Surrogate-model predictions (not calculations).

1. C13H15ClO (P-1), O self-interstitial: ML-HSE (remark: further charges may be stable) (0/+) CTL above the VBM 0.32 eV